Estimates for ideal, clean interfaces

| compound | theory | remark | result |
|---|---|---|---|
| bcc Cr(100)/cubic LaPb3(110) | surrogate r²SCAN+rVV10 | - | separation work 1.75 J/m² |
| tetragonal MnGa(001)/hexagonal Sm(0001) | surrogate r²SCAN+rVV10 | - | separation work 2.7 J/m² |
| P63/mmc Ru(0001) on R-3m RbErO2(0001) | surrogate r²SCAN+rVV10 | this method failed a lab check: work of separation | separation work 0.45 J/m² |
| trigonal SiTe2(0001)/hcp Os(0001) | surrogate r²SCAN+rVV10 | - | separation work 2.09 J/m² |
| 4H-CdBr2(0001)/tetragonal TlInSe2(100) | surrogate r²SCAN+rVV10 | - | separation work 0.18 J/m² |
| hexagonal ZrB2(11-20)/cubic TiN(100) | surrogate r²SCAN+rVV10 | - | separation work 2.52 J/m² |
| cubic Fe3O4(111)/CsCl-type HoHg(110) | surrogate r²SCAN+rVV10 | - | separation work 2.95 J/m² |
| Os(0001) coating on ZrSiO4(100) | surrogate r²SCAN+rVV10 | this method failed a lab check: a work of adhesion's change between two substrates | ideal work of separation (W_sep) 0.89 J/m² |
| I4/mmm ZrH2(101) on I4/mmm NbPd3(101) | surrogate r²SCAN+rVV10 | - | separation work 2.72 J/m² |
| hexagonal NiSb(10-10)/C15 MgCu2(100) | surrogate r²SCAN+rVV10 | - | separation work 2.13 J/m² |
| Ca(001) coating on TiN(001) | surrogate r²SCAN+rVV10 | this method has passed no lab check, and failed one on pairs that react | ideal work of separation (W_sep) 1.06 J/m² |
| orthorhombic Co2Si(100)/cubic C(110) | surrogate r²SCAN+rVV10 | this method failed a lab check: work of separation | separation work 4.79 J/m² |